Ni4As3HPd3 [P63mc], (0001) surface
functional: ML-r²SCAN
surface energy per unit area: 0.91 J m⁻²

Y4TeRh2Se8 [P6/mmm]
functional: ML-r2SCAN+rVV10
ΔE_f: -1.49 eV/atom

Ru3W [P63/mmc]
functional: ML-r²SCAN
ω_p: 5.46 eV

junction between AlP0.5Sb0.5 and In0.25Ga0.75As0.4375Sb0.5625 (substrate: GaAs0.125P0.875(001))
functional: ML-HSE06 with spin–orbit coupling
remark: this method failed a lab check
conduction band lineup (In0.25Ga0.75As0.4375Sb0.5625 measured from AlP0.5Sb0.5): 0.24 eV

erbium oxyselenide (Er2O2Se) [P-3m1]
functional: ML-r²SCAN
low-frequency dielectric constant: 13.1

amorphous Ti0.7La0.3O1.85/MoSe2 monolayer
functional: ML-r2SCAN with hybrid band edges
remark: a learned potential made the glass; this method failed a lab check
conduction band lineup (Ti0.7La0.3O1.85 measured from MoSe2): 1.20 eV

CaZr/amorphous ZrO2 stack, with 4.5 interfacial O atoms per nm²
functional: ML-r²SCAN
remark: a learned potential made the glass; this method failed a lab check
gate electrode EWF: 3.52 eV

AlInAs2(100) (P-4m2) [zincblende (110)]/SrS(100) (Fm-3m) heterojunction
functional: ML-r2SCAN+rVV10 with HSE06 band edges
valence band lineup (AlInAs2 measured from SrS): 1.45 eV

CrBaO3F2 [P21/m], at a temperature of 300 K
functional: ML-r²SCAN
lattice thermal conductivity κ_pure of isotopically pure material: 1.05 W m⁻¹ K⁻¹

SnSeS [P3m1], Bi on S's site
functional: ML-r2SCAN+rVV10 with HSE06 band edges
remark: further charges may be stable
(−1/0) charge transition level above the VBM: 1.20 eV

NH4ScAs2O7 [P21/c]
functional: ML-r²SCAN
remark: without LO-TO splitting
maximum zone-center phonon frequency (no LO-TO splitting): 3551 cm-1

elemental ruthenium (Ru) [Im-3m], Tm at infinite dilution
functional: ML-r²SCAN
heat of solution ΔH_sol from the pure element: 0.31 eV

Co2Si on AlP(001)
functional: ML-r²SCAN
specific interface energy γ_i: 1.48 J m⁻²

Ca2Ba3Si2As6 [C2/c], Va(As) defect
functional: ML-HSE
remark: further charges may be stable
(0/+1) charge transition level above the VBM: 1.23 eV

bilayer Nb2AgS4
functional: ML-r2SCAN+rVV10
remark: this method failed a lab check
W_sep: 0.406 J m⁻²

Ni2Co19Al3Hf15 [R3m]
functional: ML-HSE
estimated VBM–CBM gap: 0.00 eV

ordered YTe0.25S0.75 [P63mc]
functional: ML-r2SCAN+rVV10
modulus of elasticity in shear: 49 GPa

Pd4Nb5N4(001) [I4/m]
functional: ML-r²SCAN
WF: 4.20 eV

In6Cr3AlSc2O18 [P-3]
functional: ML-HSE06, on the structure from r2SCAN+U
electronic contribution to the dielectric constant: 4.29

ZnSnN2 [P3m1], temperature: 300
functional: ML-r²SCAN
mean κ_lat at 300 K with no phonon–isotope scattering (r2SCAN phonon BTE): 7.2 W m⁻¹ K⁻¹

ScLaSr2O5 [C2/c], Sc/La site exchange, charge: 0
functional: ML-r²SCAN
E_f (close antisite pair): 1.32 eV

Fr2K3H5 [C2/m]
functional: ML-r²SCAN
effective mass of electrons: 0.51 m_e

VAl13 [C2/m], neutral Al vacancy, Al-rich
functional: ML-r²SCAN
formation enthalpy: 0.78 eV

amorphous Ta54Ti24Si22 oxide
functional: ML-r²SCAN
remark: a learned potential made the glass
dielectric constant κ (static): 15.1